Surrogate-model predictions

Task: estimate the surrogate HSE06 result for an Au–S defect pair (Au_C–S_C) in 4H-carborundum.
Answer: complex binding energy (energy released on pairing) for (Au_C-S_C)^3+ formed from Au_C^+ + S_C^2+ -0.43 eV

Task: estimate the ML-predicted HSE06 result for a Zr–Be defect pair (Zr_B–Be_i) in h-boron nitride (P6_3/mmc, hexagonal).
Answer: complex binding energy (energy released on pairing) for (Zr_B-Be_i)^+ formed from Zr_B^+ + Be_i^0 2.5 eV

Q: What does ML-HSE06 give for a C–Mg defect pair (C_Mo–Mg_Mo) in 2H-moly disulfide (P6_3/mmc, hexagonal)?
A: The complex binding energy (energy released on pairing) for EF = Ev + Eg/2 is 0.79 eV.

Task: estimate the ML-estimated HSE06 result for an O–Te defect pair (O_N–Te_N) in β-trisilicon tetranitride.
Answer: complex binding energy (energy released on pairing) for neutral defects 2.64 eV

Q: What does ML-predicted HSE06 give for a F–Li defect pair (F_i–Li_i) in wurtzite gallium mononitride?
A: The complex binding energy (energy released on pairing) for n-type limit, EF = Ec is 0.91 eV.

Task: estimate the ML-estimated HSE06 result for a vacancy of O next to interstitial Fe in monoclinic ZrO2 (P21/c).
Answer: complex binding energy (energy released on pairing) for (V_O-Fe_i)^4+ formed from V_O^2+ + Fe_i^2+ -0.21 eV

Q: What does ML-estimated HSE06 give for a vacancy–Fe defect pair (V_As–Fe_i) in cubic gallium monoarsenide?
A: The complex binding energy (energy released on pairing) for (V_As-Fe_i)^+ formed from V_As^+ + Fe_i^0 is 1.17 eV.

Q: What does ML-HSE06 give for an Ag–C defect pair (Ag_Zn–C_O) in B4 zinc monoxide?
A: The complex binding energy (energy released on pairing) for neutral defects is 1.11 eV.

Q: What does ML-HSE06 give for a Ti–F defect pair (Ti_Ge–F_i) in argutite (germanium(IV) oxide)?
A: The complex binding energy (energy released on pairing) for (Ti_Ge-F_i)^- formed from Ti_Ge^0 + F_i^- is 0.41 eV.

Task: estimate the ML-HSE06 result for a vacancy–Li defect pair (V_O–Li_i) in baddeleyite-type hafnium(IV) oxide.
Answer: complex binding energy (energy released on pairing) for neutral defects 1.35 eV

Q: What does estimated HSE06 give for Au on Si's site next to interstitial Co in diamond cubic Si (Fd-3m)?
A: The complex binding energy (energy released on pairing) for (Au_Si-Co_i)^+ formed from Au_Si^0 + Co_i^+ is 0.65 eV.

Task: estimate the ML-HSE06 result for an In–Cr defect pair (In_Ga–Cr_i) in β-gallium sesquioxide.
Answer: complex binding energy (energy released on pairing) for neutral defects 0.11 eV